Machine-learned estimates follow: all values approximate what the named method would give, and none is a calculation or measurement. Some random noise has been added.

The ML-HSE06 prediction for the association energy (neutral defects, positive = bound) of the Sb_P–Cr_i pair in InP is 0.0 eV.
According to ML-HSE06, the binding energy (positive if they attract) (between neutral defects) for a pair made of a Ta substitutional on W and a Re substitutional on W in 2H-tungsten(IV) sulfide (P6_3/mmc, no. 194) equals 0.3 eV.
ML-HSE06 | a bromine-on-oxygen substitution next to a tellurium-on-oxygen substitution in alpha-Al2O3 (No. 167) | binding energy (positive if they attract) (between neutral defects) | 0.4 eV
We report the ML-HSE06 E_bind for neutral pair from neutral constituents (positive means attraction) for the complex formed by palladium at the scandium position and the vanadium interstitial in cubic Sc2O3 (Ia-3) as 3.68 eV.
The entry for an adsorbed Cr atom in the first coordination shell of substitutional F on the Se site in ML MoSe2 records the ML-HSE06 neutral-pair binding energy as 1.67 eV.
For a vacancy of O next to interstitial F in rutile GeO2 (P42/mnm), we find the ML-HSE06 binding energy (positive if bound) for neutral pair from neutral constituents to be 8.03 eV.
[ML-HSE06] The binding energy for neutral pair from neutral constituents (positive means attraction) for the Sc<sub>Cu</sub>-Ga<sub>Cu</sub> associate in cuprite (red copper oxide) is 1.0 eV.
As for a pair made of the lithium interstitial and lithium replacing beryllium in wurtzite beryllia (P6_3mc), the binding energy (positive if they attract) (between neutral defects) with ML-HSE06 comes out at 7.1 eV.
